Machine-learning estimates (not calculations):

Calculations on Cu(111) on top of TeO₂(100) (paratellurite structure) with ML-r²SCAN+rVV10 (remark: this method failed a lab check) yield a work of separation of 0.59 J/m².
With ML-r²SCAN+rVV10, we obtain for Ag(111) on top of C-terminated Ti₃AlC(001) (antiperovskite structure) (remark: this method failed a lab check) a work of separation of 2.18 J/m².
Calculations on Ni(111) on top of CaTiO₃(001) (orthorhombic perovskite structure) with ML-r²SCAN+rVV10 (remark: this method failed a lab check) yield a work of separation of 1.31 J/m².
Calculations on Ba(110) on top of SnO₂(101) (rutile structure) with ML-r²SCAN+rVV10 (remark: this method failed a lab check) yield a work of separation of 2.94 J/m².
Calculations on Rh(111) on top of Li₃PO₄(010) (lithiophosphate structure) with ML-r²SCAN+rVV10 (remark: this method failed a lab check) yield a work of separation of 0.77 J/m².
Calculations on V(110) on top of TaN-terminated Ta₂N(101̄1) (ε-Fe2N structure) with ML-r²SCAN+rVV10 (remark: this method failed a lab check) yield a work of separation of 4.27 J/m².
Calculations on Cr(110) on top of PdSi(011) (MnP structure) with ML-r²SCAN+rVV10 (remark: this method failed a lab check) yield a work of separation of 3.46 J/m².
With ML-r²SCAN+rVV10, we obtain for Ir(001) on NiSi2(111) (fluorite structure) (remark: this method failed a lab check) a work of separation of 4.73 J/m².
With ML-r²SCAN+rVV10, we obtain for Ta(110) on Ga2O3(11−20) (corundum structure) (remark: this method failed a lab check) a work of separation of 3.37 J/m².
With ML-r²SCAN+rVV10, we obtain for Ir(111) on Sn-ended SrSnO3(010) (orthorhombic perovskite structure) (remark: this method failed a lab check) a work of separation of 2.06 J/m².
With ML-r²SCAN+rVV10, we obtain for Au(001) on top of SrO(110) (rock salt structure) (remark: this method failed a lab check) a work of separation of 1.29 J/m².
With ML-r²SCAN+rVV10, we obtain for TiN(001) on top of PdCoO₂(011̄2) (delafossite structure) (remark: this method failed a lab check) a work of separation of 2.10 J/m².
With ML-r²SCAN+rVV10, we obtain for In(101) on B-ended ScB2(11−21) (aluminium diboride structure) (remark: this method failed a lab check) a work of separation of 1.95 J/m².
With ML-r²SCAN+rVV10, we obtain for Rh(111) on Ni2Si(210) (Co2Si structure) (remark: this method failed a lab check) a work of separation of 4.50 J/m².
With ML-r²SCAN+rVV10, we obtain for W(110) on top of GeO₂(101) (rutile structure) (remark: this method failed a lab check) a work of separation of 3.13 J/m².
Calculations on Tl(0001) on top of ZrN(001) (rock salt structure) with ML-r²SCAN+rVV10 (remark: this method failed a lab check) yield a work of separation of 1.17 J/m².
With ML-r²SCAN+rVV10, we obtain for Ir(111) on top of TaN-terminated Ta₂N(101̄1) (ε-Fe2N structure) (remark: this method failed a lab check) a work of separation of 3.78 J/m².
Calculations on Pb(001) on top of YSi(111) (CrB structure) with ML-r²SCAN+rVV10 (remark: this method failed a lab check) yield a work of separation of 1.12 J/m².
Calculations on Re(0001) on top of Ca-terminated CaTiO₃(010) (orthorhombic perovskite structure) with ML-r²SCAN+rVV10 (remark: this method failed a lab check) yield a work of separation of 1.19 J/m².
Calculations on RuAl(110) on top of B-terminated TaB₂(0001) (aluminium diboride structure) with ML-r²SCAN+rVV10 (remark: this method failed a lab check) yield a work of separation of 4.11 J/m².
With ML-r²SCAN+rVV10, we obtain for Pb(111) on top of LaAlO₃(101̄0) (rhombohedral perovskite structure) (remark: this method failed a lab check) a work of separation of 0.47 J/m².
With ML-r²SCAN+rVV10, we obtain for Au(001) on top of TiSi-terminated Ti₅Si₃(101̄1) (Mn5Si3 structure) (remark: this method failed a lab check) a work of separation of 3.24 J/m².
With ML-r²SCAN+rVV10, we obtain for Ni(111) on top of B-terminated TiB₂(0001) (aluminium diboride structure) (remark: this method failed a lab check) a work of separation of 5.13 J/m².
With ML-r²SCAN+rVV10, we obtain for Fe(110) on top of TiSi₂(001) (C49 structure) (remark: this method failed a lab check) a work of separation of 4.04 J/m².